| compound | space group | system | functional | remark | result |
|---|---|---|---|---|---|
| Be₃Te₄Zn | P-43m | hydrogen interstitial defect | an ML model of the study of a defect (r²SCAN, against HSE06's band edges) | further charges may be stable | defect formation energy E_f (E_F at midgap, most favorable chemical potentials) 1.76 eV |
| largely disordered TaMn/Al₂O₃ interface | - | - | ML-DFT (r2SCAN) | a learned potential made the glass | work per unit area to separate the interface without relaxation 3.47 J/m² |